Surrogate-model predictions

{"formula": "Pmmn Ag3Sn(100) on C2/c Cu6Sn5(001)", "xc": "surrogate r2SCAN+rVV10", "work of separation W_sep [J/m²]": 1.7}
{"formula": "NbP(001) (I41md) grown on LaGa2(10-12) (P6/mmm)", "xc": "surrogate r2SCAN+rVV10", "work of separation W_sep [J/m²]": 2.7}